Machine-learning estimates for materials that may not exist (not calculations)

| Crystal | Functional | Density [g cm⁻³] |
|---|---|---|
| Si₁₉.₉Sr₁₁.₁Y₇.₃O₆₁.₈ glass | an ML model of a learned potential | 3.59 |
| Si–Al–O–N glass (20.6 at.% Si, 19.8 at.% Al, 36.9 at.% O and 22.6 at.% N) | an ML model of a learned potential | 2.81 |